Surrogate-model predictions

4H-SiC, nearest-neighbor pair of an iron interstitial and arsenic in place of one carbon atom by estimated HSE06 => binding energy in the neutral charge state 0.13 eV
wurtzite BeO (P63mc), complex of Ca replacing a Be atom and Zr in place of one Be atom by ML-predicted HSE06 => binding energy (attraction positive) for Ca_Be(0) + Zr_Be(+2) → Ca_Be–Zr_Be(+2) 0.28 eV
c-In2O3, I_O-V_O pair by surrogate HSE06 => binding energy (positive if they attract) (I_O(+1) + v_O(+1) + e⁻ → I_O–v_O(+1)) 0.38 eV
wurtzite GaN (P63mc), V_N-Li_i complex by surrogate HSE06 => complex binding energy with E_F at mid-gap -0.19 eV
Hf0.5Zr0.5O2 in hafnia's polar orthorhombic form, with Hf and Zr in alternate (001) planes, Li at a site normally held by Zr adjacent to a single Y atom replacing Hf by ML-HSE06 => binding energy, neutral complex from neutral partners 1.18 eV
polar orthorhombic HfO2, nearest-neighbor pair of a zirconium atom occupying a hafnium site and molybdenum substituting for hafnium by ML-HSE06 => binding energy (positive if they attract) (Mo_Hf(-1) + Zr_Hf(0) → Mo_Hf–Zr_Hf(-1)) 0.02 eV
monoclinic ZrO2, one Te atom in place of a host O atom directly beside one Co atom in an interstitial position by ML-estimated HSE06 => charge-neutral pair binding energy 0.47 eV
tetragonal GeO2, K on Ge's site next to Zr on Ge's site by ML-predicted HSE06 => binding energy (positive if they attract) (between neutral defects) 0.38 eV
β-Ga2O3, Mn atom occupying a Ga site next to Ti on the Ga site by ML-estimated HSE06 => fixed-charge binding energy (q = +1) 0.14 eV
α-Al2O3 (R-3c), Ti substituting for Al paired with a single Be interstitial at nearest-neighbour distance by ML-predicted HSE06 => binding energy of the complex formed via Ti_Al(0) + Be_i(+2) → Ti_Al–Be_i(+2) 0.15 eV
wurtzite AlN, Ge atom occupying an Al site paired with an O interstitial by ML-HSE06 => association energy for Ge_Al(+1) + O_i(-2) → Ge_Al–O_i(-1) 1.12 eV
zinc-blende CdTe (F-43m), Zn atom occupying a Cd site paired with a H interstitial by surrogate HSE06 => pair binding energy (Zn_Cd(0) + H_i(+1) → Zn_Cd–H_i(+1)) 0.24 eV
C-type Y2O3, Ge atom occupying an Y site paired with interstitial Na by ML-HSE06 => binding energy (positive if they attract) (Ge_Y(-1) + Na_i(+1) → Ge_Y–Na_i(0)) 0.73 eV
diamond cubic Si (Fd-3m), single Au atom replacing Si next to substitutional Au on the Si site by estimated HSE06 => fixed-charge binding energy (q = 0) 1.57 eV
ZnO, defect pair of vanadium at an interstitial site and Sn on the Zn site by surrogate hybrid DFT (HSE06) => E_bind for n-type limit, EF = Ec (> 0 is attractive) 0.51 eV
h-BN (P63/mmc), substitutional S on the N site with the Ga-on-B substitution as its nearest neighbour by estimated HSE06 => binding energy (Fermi level at mid-gap) 0.28 eV